Surrogate-model predictions

Ca in interstitial configuration [+2] in Sc2O3 (space group Ia-3) (bixbyite) was studied in ML-r2SCAN, where its energy barrier for diffusion (excluding formation) equals 1.83 eV.
Within ML-estimated HSE06, the nearest-neighbour pair of the Si-on-N substitution and Cl occupying one N site in wurtzite AlN (remark: shallow levels aren't counted) is found to have a +4/+3 charge-state transition energy above the VBM of 0.39 eV.